ML estimates for possibly hypothetical materials.

[ML-r2SCAN + spin-orbit coupling] Ti3Tb2O9 in P63/m, hexagonal: valence spin splitting coefficient α = 0.0000 eV Å